{"formula": "amorphous Al0.1Se0.74S0.16", "xc": "ML-r2SCAN with HSE06's shift", "remark": "a learned potential made the glass; this method failed a lab check", "predicted Tauc gap [eV]": 1.45}
{"formula": "Ca3GeS5", "sg": "I4/mcm", "case": "T = 300 K", "xc": "ML-r2SCAN+rVV10", "isotopically pure lattice thermal conductivity [W/(m K)]": 1.08}
{"formula": "YScMg2", "sg": "Cmmm", "xc": "ML-r2SCAN", "predicted band gap [eV]": 0.00}
{"formula": "amorphous GeOxNy (O:N = 72:28)", "xc": "ML-r2SCAN", "remark": "a learned potential made the glass", "predicted gap with tail states [eV]": 2.57}
{"formula": "MnZn2CuTe4", "sg": "I-42m", "xc": "ML-r2SCAN", "shear modulus [GPa]": 14.0}
{"formula": "fcc Ti", "case": "dilute Ga dopant", "xc": "ML-r2SCAN", "heat of solution from its element [eV]": -1.26}
{"formula": "NbC(100)/single-layer arsenene contact", "xc": "ML-r2SCAN+rVV10", "unrelaxed work of separation [J/m²]": 0.82}
{"formula": "Ca(111)/Pd2Si(10−11)", "xc": "ML-r2SCAN+rVV10", "remark": "this method failed a lab check", "work of separation [J/m²]": 2.38}
{"formula": "Hf0.9P0.1O2.05 on SiGe", "xc": "ML-r2SCAN with hybrid band edges", "remark": "a learned potential made the glass; this method failed a lab check", "electron barrier [eV]": 2.21}
{"formula": "MnRhTe", "sg": "F-43m", "case": "Rh and Mn on each other's sites, charge: 0", "xc": "ML-r2SCAN", "energy to exchange two nearby atoms [eV]": 0.75}
{"formula": "interface of PbTiO3 with KxAg1−xNbO3 (x = 0.5), coherently strained to (001)-oriented BaZr0.5Ti0.5O3", "xc": "an ML model of a dielectric-dependent hybrid + SOC", "remark": "this method failed a lab check", "electron barrier from the first layer into the second [eV]": -0.31}
{"formula": "Zr3La4O12", "sg": "P1", "case": "T = 300 K", "xc": "ML-r2SCAN", "isotopically pure lattice thermal conductivity [W/(m K)]": 2.22}
{"formula": "amorphous GeAlOxNy (Ge:Al = 72:28, O:N = 63:37)", "xc": "an ML model of a learned potential", "density [g/cm³]": 3.72}
{"formula": "Zr4C3N", "sg": "Fm-3m", "xc": "ML-r2SCAN", "plasma frequency [eV]": 4.65}
{"formula": "interface of AlxGa1−xSb (x = 0.5625) with Al0.4375Ga0.5625As0.0625Sb0.9375, coherently strained to (110)-oriented In0.9375Ga0.0625P", "xc": "ML-HSE06 + SOC", "remark": "this method failed a lab check", "electron barrier from the first layer into the second [eV]": 0.05}
{"formula": "ZrNi/CdS(0001) Schottky contact", "xc": "ML-r2SCAN with HSE06 band edges", "remark": "this method failed a lab check", "electron barrier [eV]": -0.27}
{"formula": "YMgSn2Te3Se2", "sg": "P-3m1", "case": "Se migration by the vacancy mechanism, charge: -2, path: the easiest", "xc": "ML-HSE06 on a learned potential's paths", "migration barrier [eV]": 1.52}
{"formula": "PtSi3P4", "sg": "I-42m", "case": "carbon substituting for phosphorus", "xc": "ML-DD-RSH-CAM", "remark": "further charges may be stable", "transition level above valence band (0/-1) [eV]": 0.03}
{"formula": "hexagonal MoS2(0001)/tetragonal GeO2(100) interface", "xc": "ML-r2SCAN+rVV10 with HSE06 band edges", "valence offset (film less substrate) [eV]": 3.60}
{"formula": "amorphous Si61N32Al7 oxide", "xc": "ML-r2SCAN+rVV10", "remark": "a learned potential made the glass", "density [g/cm³]": 2.62}
{"formula": "Sr4KSiS4", "sg": "Pban", "case": "samarium substituting for potassium", "xc": "ML-r2SCAN with HSE06 band edges", "remark": "further charges may be stable; 4f levels left out", "transition level above valence band (+1/0) [eV]": 1.57}
{"formula": "MnLaSi2", "sg": "P-3m1", "case": "(01-12)-oriented surface", "xc": "ML-r2SCAN", "surface energy [J/m2]": 1.08}
{"formula": "ReRb3O5", "sg": "P-1", "case": "hydrogen interstitial defect", "xc": "an ML model of the study of a defect (r2SCAN, against HSE06's band edges)", "remark": "further charges may be stable", "defect's formation energy in mid-gap, under the growth that favours it [eV]": 0.23}
{"formula": "AlCdIO6", "sg": "P-31c", "xc": "ML-r2SCAN", "hole mass [m_e]": 5.0}